ML estimates for possibly hypothetical materials:

tetragonal LaPd2P2 (space group I4/mmm) by ML-r²SCAN => reflectance (λ = 550 nm) 43.7 %
cubic Zn2InSc2 (space group Fm-3m) by ML-r²SCAN => reflectance (λ = 550 nm) 52.4 %
orthorhombic La2Pd3Fe (space group Fmmm) by ML-r²SCAN => reflectance (λ = 550 nm) 50.0 %
trigonal Sr4Ca3CuAg9 (space group P3m1) by ML-r²SCAN => reflectance (λ = 550 nm) 67.9 %
hexagonal Y3ZrTiSn3 (space group P-6c2) by ML-r²SCAN => reflectance (λ = 550 nm) 46.7 %
triclinic BaCa5Al4V2 (space group P1) by ML-r²SCAN => reflectance (λ = 550 nm) 51.3 %
orthorhombic Y2CuAg (space group Pmc21) by ML-r²SCAN => reflectance (λ = 550 nm) 54.7 %
cubic MgRhIrSn (space group F-43m) by ML-r²SCAN => reflectance (λ = 550 nm) 48.2 %
cubic RhIrGe (space group F-43m) by ML-r²SCAN => reflectance (λ = 550 nm) 57.7 %
tetragonal GePa6 (space group I-4m2) by ML-r²SCAN => reflectance (λ = 550 nm) 69.6 %
tetragonal V3SrRu2 (space group P4/mmm) by ML-r²SCAN => reflectance (λ = 550 nm) 55.9 %
monoclinic Ir7Si3 (space group C2/m) by ML-r²SCAN => reflectance (λ = 550 nm) 54.7 %
orthorhombic V3NiIr2Al2In (space group Amm2) by ML-r²SCAN => reflectance (λ = 550 nm) 56.0 %
rhombohedral CuTa6Se8 (space group R-3) by ML-r²SCAN => reflectance (λ = 550 nm) 40.4 %
Sc2NiAu (space group Amm2) by ML-r²SCAN => reflectance (λ = 550 nm) 54.0 %
Ti2Ag9Pt (space group P4/mmm) by ML-r²SCAN => reflectance (λ = 550 nm) 59.0 %